Machine-learning estimates, not calculations

* Ba₂Nb₅O₉ (001) deposited on HfSi₂ (010): estimated r2SCAN+rVV10 interface separation energy 1.93 J/m²
* Ni₃B (001) deposited on ZnGeN₂ (100): estimated r2SCAN+rVV10 (remark: this method failed a lab check: work of separation) interface separation energy 3.17 J/m²
* TiRe (100) deposited on Zr₃GeO₈ (001): estimated r2SCAN+rVV10 (remark: this method failed a lab check: work of separation) interface separation energy 2.87 J/m²
* Pt₃Te₄ (0001) deposited on MgWO₄ (010): estimated r2SCAN+rVV10 (remark: this method failed a lab check: work of separation) interface separation energy 0.32 J/m²
* CuAu₃ (110) deposited on XeF₄ (102̄): estimated r2SCAN+rVV10 (remark: this method failed a lab check: work of separation) interface separation energy 1.96 J/m²
* ScAl₃ (100) deposited on TaRu (101): estimated r2SCAN+rVV10 interface separation energy 3.71 J/m²
* Zr₅Si₃ (101̄0) deposited on YPt₂ (100): estimated r2SCAN+rVV10 interface separation energy 3.41 J/m²
* PdCoO₂ (011̄5) deposited on Pt (100): estimated r2SCAN+rVV10 interface separation energy 3.13 J/m²